Machine-learning estimates for known or invented materials.

| Compound | Space group | System | Theory | Remark | Result |
|---|---|---|---|---|---|
| La6SnSe3S2 | Cm | - | ML-DFT-r2SCAN | - | interband ε2 (0.75 eV) 19.5 |
| Rb6O2Te | P31m | - | ML-r2SCAN+rVV10 shifted to the HSE06 gap | - | refractive index at 589 nm 1.97 |
| BaLa2Mn3Al12Ni7 | P-3m1 | - | ML-DFT-r2SCAN | - | reflectance (633 nm) 52.1 % |
| SrScF5 | C2/c | - | ML-DFT-HSE06 | - | estimated least direct gap 8.94 eV |
| Zr2TiCo18Ni18 | Immm | - | ML-DFT-r2SCAN | - | magnetisation 1.070 T |
| Y3IrNi | Fmmm | - | ML-DFT-r2SCAN | - | estimated band gap with spin-orbit coupling 0.00 eV |
| TiSn3Sb5 | Pma2 | - | ML-r2SCAN+rVV10 | - | states at Fermi level with spin-orbit coupling 0.363 per eV per atom |
| Mg3BeCr8O16 | P1 | - | ML-r2SCAN+U | - | longitudinal sound speed 8.29 km/s |
| KLiN2H4S2O6 | P-1 | - | ML-DFT-r2SCAN | - | vibrational free energy (600 K) 55 meV/atom |
| TbZr2Ir4Mo | R-3m | - | ML-DFT-r2SCAN | 4f moments left out | magnetisation 0.027 T |
| Rb2KInCl4 | P2/m | - | ML-r2SCAN+SOC | - | valence spin splitting coefficient α 0.0000 eV Å |
| ScMn2Co2GaIn2As | P4mm | - | ML-DFT-r2SCAN | - | largest atomic moment 3.78 μB |
| W2ZnHfN4 | P2/m | - | ML-DFT-r2SCAN | - | sunlight absorbed by an opaque piece 52.7 % |
| Th4CuAs | P4/mcc | - | ML-DFT-r2SCAN | - | Debye temperature 200 K |
| K2U2GeO8F2 | P-1 | - | ML-r2SCAN+SOC | - | conduction spin splitting 0.0 meV |
| LiF(001) (rock salt type) with a Pb(111) overlayer | - | - | ML-r2SCAN+rVV10 | this method failed a lab check | contact angle 116 degrees |
| MgZnS2 | Pmc21 | at 300 K | ML-DFT-r2SCAN | - | lattice thermal conductivity in 100 nm grains 6.8 W/(m K) |
| Ni2Zn3Si | Fd-3m | - | ML-DFT-r2SCAN | - | vibrational free energy (50 K) 35.0 meV/atom |
| Sr6MnIn(BO3)6 | P-1 | - | ML-r2SCAN+U | - | estimated gap slope with log volume -0.25 eV |
| GeO (germanous oxide) | P212121 | at 300 K | ML-DFT-r2SCAN | - | median lifetime (heat carriers) 8.8 ps |
| La4Ni2Cu | R-3m | - | ML-DFT-r2SCAN | - | states at the Fermi level 0.85 per eV per atom |
| BaLaAlPd | Cm | - | ML-revTPSS | - | density 5.33 g/cm³ |
| NZP-type KHf2(PO4)3 | - | - | ML-DFT-r2SCAN | - | isochoric specific heat at 298 K 0.442 J/(g K) |
| Nb4Ir3 | I-43d | - | ML-DFT-r2SCAN | - | reflectance (650 nm) 61.7 % |